Machine-learning estimates for known or invented materials

* bismuth niobate (BiNbO4) in C2/c, monoclinic, (100) slab, from the bulk band edges: ML-HSE06 ionisation energy 6.10 eV
* Pu(VO3)4 in P42/n, tetragonal, (110) slab, from the bulk band edges: ML-HSE06 ionisation energy 9.67 eV
* SrScPuO6 in P-31c, trigonal, (2-1-12) slab, from the bulk band edges: ML-HSE06 ionisation energy 7.58 eV
* CoGeOSe in Pca21, orthorhombic, (100) slab, from the bulk band edges: ML-r2SCAN ionisation energy 5.38 eV
* Bi3ScO6 in R-3, rhombohedral, (11-20) slab, from the bulk band edges: ML-HSE06 ionisation energy 5.23 eV
* scandium vanadate (ScVO4) in Cmcm, orthorhombic, (010) slab, from the bulk band edges: ML-r2SCAN ionisation energy 8.99 eV
* C8H6O4 in P21/c, monoclinic, (11-3) slab, from the bulk band edges: ML-HSE06 ionisation energy 6.47 eV
* Ga3AsS3 in P63mc, hexagonal, (0001) slab, from the bulk band edges: ML-r2SCAN+rVV10 ionisation energy 6.01 eV